Estimates, from a fitted model

Columns: ML-estimated band gap [electron volts]; ML-estimated volume per atom [Å³]; ML-estimated elastic modulus E [GPa]
Gd4K2Ag4S9: 2.2 23 65
EuO2: 2.3 13.1 156
B2W(PbO2)6: 3.0 15.6 55
La2Mn9O36Ti12: 2.1 11.0 220
Sr0.71Ca0.29La2Ti3O10: 3.5 12.4 203
Li1.98Tl0.02CdSnSe4: 2.0 26 35.0
PrFe6B4P3O24: 2.7 10.7 141
Br2O5 [P21/c, monoclinic]: 3.9 16.0 27.7
ZnFe1.5In0.5O4: 1.9 11.1 181
Mg2SiGeP4: 2.1 21 88
EuYSO6 [P-31c, trigonal]: 3.1 12.5 129
Fe1.95Zn0.05O3: 2.2 10.2 206
K2La2Sb2Te6.3S2.7: 1.0 33 33.0
CdIn4As4Se: 0.50 28 64
EuZnGeSe4 [Ama2, orthorhombic]: 2.1 26 49.3
Li0.75S0.25: 3.6 14.6 61
SrTeLa2O9 [P21, monoclinic]: 3.8 14.9 116
CsTmMnTe3: 1.6 36 30.4
Li0.8K1.2PbO3: 2.5 14.7 70
Ga2SnS5: 2.5 23 49.3
Zn0.35Hg0.65Se: 0.58 26 51
GaIn25O39: 3.4 12.7 175
Cs0.64Rb0.16Fe1.6Se2: 0.71 27 27.0